compound; space group; system; theory; remark; result
SiC(100) [F-43m]/orthorhombic PbO(100) junction; -; -; ML-r2SCAN+rVV10; this method failed a lab check; work of interfacial separation 1.2 J/m2
monolayer MoSSe (S side down) on ZrSiSe; -; -; ML-r2SCAN+rVV10 with HSE06 band edges; this method failed a lab check; φBn 0.6 eV
melt-quenched amorphous Si-B-Ca-O (cation ratio Si:B:Ca = 52:27:21); -; -; ML-r2SCAN with HSE06's shift; "a learned potential made the glass; this method failed a lab check"; predicted Tauc optical gap 7.0 eV
orthorhombic Sr2Ta2O7(010)/cubic NaCl(100) junction; -; -; ML-r2SCAN+rVV10 with HSE06 band edges; -; VBM of Sr2Ta2O7 relative to NaCl 0.1 eV
Y4MgV3O12; P-1; -; ML-r2SCAN+U; -; average electron effective mass 7 m₀
melt-quenched amorphous silicon-arsenic-antimony-tellurium-selenium (9 at.% Si, 11 at.% As, 19 at.% Sb, 16 at.% Te and 45 at.% Se); -; -; ML-r2SCAN+D3; a learned potential made the glass; predicted bandgap without tail states 1.5 eV
Zr3Ti deposited on amorphous HfSiO4; -; -; ML-r2SCAN; "a learned potential made the glass; this method failed a lab check"; eWF 3.9 eV
Cr3Bi2Cl14F; C2/c; -; ML-r2SCAN+U+rVV10; -; average electron effective mass 10 m₀
HgBeTe2; I-42d; Sr on Hg's site, in the growth that favours it most; ML-r2SCAN+rVV10 with HSE06 band edges; further charges may be stable; formation energy with the Fermi level at midgap 1.5 eV
ScGa contact to InAs(110); -; -; ML-r2SCAN with HSE06 band edges; this method failed a lab check; φBn -0.6 eV
CeIrZn2 (131); #63; -; ML-r2SCAN; -; E_surf 1.2 J/m2
melt-quenched amorphous indium-arsenic-selenium (13 at.% In, 3 at.% As and 84 at.% Se); -; -; ML-r2SCAN+rVV10; a learned potential made the glass; density (d) 4.7 g/cc
ordered Ba0.5Ca0.5TaO2N; #4; -; ML-HSE06; -; ε∞ 5.5
amorphous Hf48Co35Al17 oxide; -; -; ML-r2SCAN with HSE06's shift; "a learned potential made the glass; this method failed a lab check"; predicted Tauc optical gap 4.3 eV
La contact to GaP(100); -; -; ML-r2SCAN; -; interface energy per unit area -3.4 J/m2
InAsP (P fraction 0.5625)/InP interface on In0.75Ga0.25P(110); -; -; ML-HSE06 + SOC; this method failed a lab check; VBM of InAs0.4375P0.5625 relative to InP 0.3 eV
Bi4Ti3Se12; #9; -; ML-r2SCAN; -; G 15 GPa
Sr2Co3O6(O2); #121; (103) face; ML-r2SCAN; -; ionization potential (IP) 4.9 eV
melt-quenched amorphous germanium-tellurium-sulfur (5 at.% Ge, 70 at.% Te and 25 at.% S); -; -; ML-r2SCAN+rVV10; a learned potential made the glass; E 18 GPa
Nb3Au contact to ZnTe(001); -; -; ML-r2SCAN with HSE06 band edges; this method failed a lab check; φBn 1.4 eV
GaAs0.75P0.25/Al0.25Ga0.75As0.75Sb0.25 on In0.125Al0.875As(001); -; -; ML-HSE06 + SOC; this method failed a lab check; VBM of GaAs0.75P0.25 relative to Al0.25Ga0.75As0.75Sb0.25 -0.2 eV
amorphous Ta51Si30Al19 oxide; -; -; an ML model of a learned potential; -; mass per unit volume 4.8 g/cc
Ni(001)/IrO2(100); -; -; ML-r2SCAN+rVV10; this method failed a lab check; work of separation (WoS) 3.5 J/m2
SrBi2O4 (101); #12; from the bulk band edges; ML-HSE06; -; ionization potential (IP) 5.5 eV